YIr₂/4H-SiC(0001) by ML-r2SCAN with HSE06 band edges (remark: this method failed a lab check) -> electron Schottky barrier 1.47 eV
TaRh₃/cadmium telluride (001) by ML-r2SCAN with HSE06 band edges (remark: this method failed a lab check) -> electron Schottky barrier 0.60 eV
MgGa2 on c-BN(110) by ML-r2SCAN with HSE06 band edges (remark: this method failed a lab check) -> electron Schottky barrier 2.28 eV
Au₂Ga/cadmium telluride (001) by ML-r2SCAN with HSE06 band edges (remark: this method failed a lab check) -> electron Schottky barrier 0.38 eV
NbPtSi/AlGaN₂(10-10) by ML-r2SCAN with HSE06 band edges (remark: this method failed a lab check) -> electron Schottky barrier 1.78 eV
MgGa₂/AlGaN₂(0001) by ML-r2SCAN with HSE06 band edges (remark: this method failed a lab check) -> electron Schottky barrier 1.86 eV
RhGa/cadmium selenide (000-1) by ML-r2SCAN with HSE06 band edges (remark: this method failed a lab check) -> electron Schottky barrier 0.15 eV
La₂Ni₃/SiGe(100) by ML-r2SCAN with HSE06 band edges (remark: this method failed a lab check) -> electron Schottky barrier 0.46 eV
TiRu/cadmium sulfide (10-10) by ML-r2SCAN with HSE06 band edges (remark: this method failed a lab check) -> electron Schottky barrier 0.12 eV
PdH on In2AsP(001) by ML-r2SCAN with HSE06 band edges (remark: this method failed a lab check) -> electron Schottky barrier -0.02 eV
HfPd₃/β-Ga₂O₃(100) by ML-r2SCAN with HSE06 band edges (remark: this method failed a lab check) -> electron Schottky barrier 0.49 eV
Cr₃Ga/SiGe(110) by ML-r2SCAN with HSE06 band edges (remark: this method failed a lab check) -> electron Schottky barrier 0.59 eV
niobium nitride/gallium nitride (000-1) by ML-r2SCAN with HSE06 band edges (remark: this method failed a lab check) -> electron Schottky barrier 0.85 eV
Zr2Cu on 3C-SiC(001) by ML-r2SCAN with HSE06 band edges (remark: this method failed a lab check) -> electron Schottky barrier 0.27 eV
ZrNi/silicon(111) by ML-r2SCAN with HSE06 band edges (remark: this method failed a lab check) -> electron Schottky barrier 0.35 eV
ScGa₂/AlGaSb₂(001) by ML-r2SCAN with HSE06 band edges (remark: this method failed a lab check) -> electron Schottky barrier 0.36 eV